Values estimated by a neural network for possibly hypothetical materials (not first-principles results).

[an ML model of a dielectric-dependent hybrid + spin-orbit coupling] β-AlGaO3/β-(Al0.75In0.25)2O3, pseudomorphic on β-Al0.25In0.25Ga1.5O3(001) (remark: this method failed a lab check): conduction band offset (β-Al1.5In0.5O3 relative to β-AlGaO3) = 0.0 eV